Estimates, from a fitted model

Columns: ML-estimated band gap [eV]; ML-estimated Debye temperature Θ_D [kelvin]
Sb2Se0.16S2.84: 1.61 210
Cl2H4NiO8: 4.69 350
InAs0.84Sb0.16: 0.24 237
Ba3Sr6Nd2Mo3O21: 2.88 354
Ho0.95Er0.05N: 1.79 475
Ag0.9C2CsTb0.1: 3.47 159
Zn0.2Be0.8GeN2: 4.26 760
Nb3OBr7: 0.91 182
C2/c CdH10N4S2: 3.73 284
CuNb2PS10: 1.49 250
Cs0.94Tl0.06AuI3: 1.04 99.2
MoS4SeSrW: 1.04 258
La1.98Sr0.02O3: 5.56 343
Pm-3m BaSn0.8Hf0.2O3: 3.86 509
InSnAsS0.5Se0.5: 0.65 197
Bi2Na3O24S7Sc3: 4.00 348